# Properties predicted by machine learning for materials that may not exist (not simulated directly)

[ML-DFT (r2SCAN)] orthorhombic Zr2N2Po (Cmcm): enthalpy of formation = -1.52 eV atom⁻¹
[ML-DFT (r2SCAN)] tetragonal Y8ZnHg2Ir6 (P4mm): enthalpy of formation = -0.74 eV atom⁻¹